Estimates, from a fitted model

For each compound: ML-estimated band gap [eV]; ML-estimated thermal conductivity [W/(cm K)]; ML-estimated static dielectric constant
ClCuHgO is 2.13, 0.0111, 9.2
Mn₂Rb₄TeBr₆Cl₆ is 2.42, 0.00443, 8.5
CuSb0.64Bi0.36S2 is 1.18, 0.0076, 26.8
SrAg2SnS4 is 1.59, 0.0063, 12.8
Fd3̄m Sn₃MnLi₂Se₈ is 0.89, 0.0080, 16.5
Sb₂Se₁.₇S₁.₃ is 1.32, 0.0102, 82
NiMnTb₆B₂O₁₅ is 2.36, 0.0187, 15.7
Ca₀.₃₅Zn₀.₆₅O is 3.95, 0.065, 11.0
YbAs2BiO8 is 3.45, 0.0321, 14.9
Pb0.95Hg0.05S is 0.54, 0.0136, 205
Ni0.25Zn0.75GeGaN3 is 2.88, 0.109, 10.6
Pnma Sn₀.₆₂Ge₀.₃₈Se is 0.95, 0.0099, 27.0
In₃AgTe₄.₂₅S₀.₇₅ is 0.87, 0.0066, 12.5
Ni₂Zn₃Sr₇P₈ is 0.86, 0.0225, 16.3
Zn₀.₈₅Mg₀.₁₅Au₂F₈ is 3.18, 0.0136, 4.79
ScBa₂O₃Br is 4.87, 0.0203, 16.7